1. Cs2Zr2O6·H2O (Pbcm): ML-r2SCAN (remark: without LO-TO splitting) highest zone-center phonon 3775 cm⁻¹
2. Zr5AgNb3(10-10) surface (P6_3/mcm): ML-r2SCAN work function 3.8 eV
3. Cs2Co4GeP (C2/m): ML-r2SCAN bulk modulus 37 GPa
4. (PO2)2(TiO3) (C2), (11-1)-oriented surface: ML-r2SCAN+rVV10 surface energy 1.0 J/m²
5. ZnFe2S4 (P2_1/c), missing Zn atom (v_Zn), in the growth that favours it most: ML-r2SCAN+rVV10 with HSE06 band edges (remark: further charges may be stable) formation energy with Fermi level in mid gap 1.1 eV
6. HgSb2S4 (C2/m): ML-r2SCAN+rVV10 formation energy -0.3 eV per atom
7. NiPt2B (Pnma): ML-r2SCAN estimated band gap 0.0 eV
8. TbMg2(100) surface (Fd-3m): ML-r2SCAN work function 3.3 eV
9. fcc Cu, Al in dilute solid solution: ML-r2SCAN heat of solution from its element -0.8 eV
10. In(101) in contact with Ta-terminated Ta2B(001): ML-r2SCAN+rVV10 (remark: this method failed a lab check) work of separation 3.0 J/m²
11. CdAl2Te4 (I-4), Zn on Cd's site: ML-DD-RSH-CAM (remark: further charges may be stable) transition level above valence band (0/-1) 2.5 eV
12. BaMgVF6 (C2/c): ML-r2SCAN+U (remark: without LO-TO splitting) highest zone-center phonon 509 cm⁻¹
13. amorphous Co62B38 oxynitride with 46% N: ML-r2SCAN+rVV10 (remark: a learned potential made the glass) Young's modulus 96 GPa
14. AgRu(PO4)2 (C2/m): ML-r2SCAN plasma frequency 0.7 eV
15. VIr/Si(100) interface, with Ga segregation: ML-r2SCAN with HSE06 band edges (remark: this method failed a lab check) electron barrier 0.6 eV
16. Pt3Sn(111) in contact with NaCl(001): ML-r2SCAN+rVV10 (remark: this method failed a lab check) work of separation 0.4 J/m²